Estimated by a model fitted to DFT

crystal; method; remark; W_sep [J/m2]
bcc W(110)/monoclinic BiO2(100) stack; ML-r2SCAN+rVV10; this method failed a lab check: work of separation; 3.9
trigonal Si3N4(10-10)/cubic MnS(100) stack; ML-r2SCAN+rVV10; -; 1.5
tetragonal AgInSe2(101)/cubic GaN(110) stack; ML-r2SCAN+rVV10; -; 0.9
cubic Sc3InN(110)/tetragonal Nb3B2(100) stack; ML-r2SCAN+rVV10; -; 3.4
cubic YZn(110)/rhombohedral LiPb(01-12) stack; ML-r2SCAN+rVV10; -; 1.8
orthorhombic Nb2C(100)/emplectite BiCuS2(001) stack; ML-r2SCAN+rVV10; this method failed a lab check: work of separation; 2.8
tetragonal Pd4Se(001)/rhombohedral NaInSe2(10-14) stack; ML-r2SCAN+rVV10; this method failed a lab check: work of separation; 1.5
P63/mmc Ti(10-11) on R-3m B6P(0001); ML-r2SCAN+rVV10; this method failed a lab check: work of separation; 5.3